# A fitted model's guesses

ML-r2SCAN meta-GGA run on rhombohedral scandium zirconium telluride ScZr4Te8 [R-3m], paired Sc-on-Zr and Zr-on-Sc antisites, charge: 0 finished: formation energy of a close antisite pair = 0.0 eV
ML-HSE06 hybrid DFT run on rhombohedral silver chromium fluoride Ag3CrF6(10-14) surface [R-3c], from the bulk band edges finished: IP = 7.4 eV
ML-DD-RSH-CAM run on monoclinic As2 S2 Se1 [P21/c], Se-site Br (remark: further charges may be stable) finished: (+1/0) CTL above the VBM = 1.5 eV
ML-r2SCAN+rVV10 run on a-Ge14.6Si14.2Zn4.2Ti1.7O65.3 (remark: a learned potential made the glass) finished: formation energy per atom = -2.3 eV atom⁻¹
ML-r2SCAN with HSE06 band edges run on monoclinic Bi2 O10 Se3 [C2/c], O-site Cl (remark: further charges may be stable) finished: (+1/0) CTL above the VBM = 2.4 eV
ML-r2SCAN+U and HSE06 run on Tl3FeF6 [R-3] finished: high-frequency dielectric constant = 3.2
ML-r2SCAN+rVV10 run on Ti6O(0001)/Nb2AlC(0001) (remark: this method failed a lab check) finished: interface separation energy = 5.0 J m⁻²
ML-r2SCAN meta-GGA run on orthorhombic scandium titanium boride Sc2TiB6 [Pbam], paired Ti-on-Sc and Sc-on-Ti antisites, charge: 0 finished: formation energy of a close antisite pair = 0.6 eV
ML-r2SCAN+rVV10 run on amorphous Ge41Si16Se30Te13 (remark: a learned potential made the glass) finished: gravimetric density = 4.5 g/cm3
ML-r2SCAN meta-GGA run on LaAu11Al [C2/m] finished: ħω_p = 4.5 eV
ML-r2SCAN+rVV10 run on Sr2CaLaO [P4/mmm] finished: incompressibility = 32 GPa
ML-r2SCAN meta-GGA run on Y2Ga3 [Cmcm] finished: enthalpy of formation = -0.8 eV atom⁻¹
ML-r2SCAN meta-GGA run on Bi2ThO5 [Cm] (remark: without LO-TO splitting) finished: maximum zone-center phonon frequency (no LO-TO splitting) = 612 cm^-1
ML-r2SCAN+rVV10 with HSE06 band edges run on CaGeN2(001) on a BaTe(100) substrate finished: VBM of CaGeN2 relative to BaTe = -0.3 eV
an ML model of a learned potential run on amorphous Sb20Si6S34Se40 finished: specific mass = 3.9 g/cm3
ML-r2SCAN+rVV10 run on rhombohedral Al1 Ge1 Mg1 P3 [R3m] finished: estimated band gap = 0.1 eV
ML-HSE06 hybrid DFT run on rhombohedral Ba6 Cd1 O18 Rh6 Sn1 [R-3] finished: high-frequency dielectric constant = 5.0
ML-r2SCAN meta-GGA run on amorphous Mg32Al30La24Si14 oxide (remark: a learned potential made the glass) finished: formation energy per atom = -3.2 eV atom⁻¹
ML-r2SCAN+rVV10 run on monolayer BiOI on Pt(110) finished: ideal work of separation (unrelaxed) = 0.9 J m⁻²
ML-r2SCAN+rVV10 run on single-layer ZrSe3 in contact with TaS2 finished: ideal work of separation (unrelaxed) = 0.3 J m⁻²
ML-r2SCAN meta-GGA run on hexagonal AlAg5 intermetallic [P6/mmm] finished: estimated band gap = 0.0 eV
ML-r2SCAN+rVV10 with HSE06 band edges run on Ag(111) on PbO(001) (litharge structure) finished: n-SBH = 0.7 eV
ML-r2SCAN meta-GGA run on monoclinic hafnium tungstate(010) surface [P2/c] finished: IP = 9.1 eV
ML-r2SCAN meta-GGA run on a-Si19.5Ca11.2Nb5.4O63.8 (remark: a learned potential made the glass) finished: εs = 9
ML-r2SCAN+rVV10 run on R-3m KLaS2(10-14) on R-3 Ba2BiSbO6(0001) (remark: this method failed a lab check) finished: interface separation energy = 0.7 J m⁻²
ML-r2SCAN+rVV10 run on NaHF2(01-12)/Sr2Ru3O10(110) (remark: this method failed a lab check) finished: interface separation energy = 0.5 J m⁻²
ML-r2SCAN meta-GGA run on Y2FeRhGa4 [Amm2] finished: intrinsic resistivity at 300 K = 66 uOhm cm
ML-r2SCAN with HSE06 band edges run on cubic silicon [Fd-3m], substitutional N dopant, Δμ at the growth limit of lowest defect ΔHf (remark: further charges may be stable) finished: defect formation energy with EF halfway between the VBM and CBM = 3.8 eV
ML-r2SCAN+rVV10 run on orthorhombic rubidium copper protactinium telluride RbCuPaTe3 [Cmcm], paired Pa-on-Rb and Rb-on-Pa antisites, charge: 0 finished: formation energy of a close antisite pair = 2.1 eV
ML-r2SCAN+rVV10 with HSE06 band edges run on orthorhombic silicon diselenide [Ibam], Se-site P (remark: further charges may be stable) finished: acceptor ionization energy (0/−1) = 1.5 eV
ML-r2SCAN+rVV10 with HSE06 band edges run on CsICl2(11-20) on a ZnO(10-10) substrate finished: VBM of CsICl2 relative to ZnO = -0.1 eV
ML-r2SCAN with HSE06 band edges run on monoclinic O4 Se1 Te1 [Cc], Te-site Bi, Δμ at the growth limit of lowest defect ΔHf (remark: further charges may be stable) finished: defect formation energy with EF halfway between the VBM and CBM = 0.4 eV